Estimates, from a fitted model

Columns: ML-estimated high-frequency dielectric constant; ML-estimated total thermal conductivity [W/(m K)]; ML-estimated band gap energy [eV]; ML-estimated zero-frequency dielectric constant
germanium carbide (GeC): 7.3 536 2.58 10
Tl2Sn7Br16: 5.5 0.381 3.07 31
LaAlSe3: 7.2 0.97 2.13 18
MnNb2Pb3O9: 6.0 1.26 2.36 80
ZrCl2.1Br0.9: 6.4 3.12 1.35 7.3
InClO: 3.50 6.3 4.07 9
Cs8Br3O10: 2.65 0.62 4.53 7.1
KV3Ni4O12: 4.19 4.02 2.09 8
CaPt3Au2O10: 7.6 7.7 1.48 11
Ba2MoZrO6: 5.3 5.0 1.17 27
K3Tl2Sn4Br13: 4.57 0.363 2.62 22
LaCl2.97I0.03: 3.44 1.26 6.75 10
Mg0.92Zn0.08O: 3.06 11.7 7.02 11
Ba2YSiSbO8: 3.33 1.49 4.61 13
Sm2IrCl6Br3: 3.67 0.70 2.53 6.4
ordered In0.5Al0.5NO3: 2.96 2.21 4.04 6.8